Estimated by a model fitted to DFT

We ran ML-predicted HSE06 on the 1NN complex of one La atom in place of a host Hf atom with interstitial N in monoclinic HfO2 in P21/c (remark: shallow levels aren't counted) and found that its location of ε(+2/+1) above the valence band edge is 1.24 eV.
When the 1NN complex of an interstitial O atom with B on the Zr sublattice in HfZrO4 in Pc (an ordered alloy) is calculated with estimated HSE06 (remark: shallow levels aren't counted), the transition level above valence band (-3/-5) is 5.53 eV.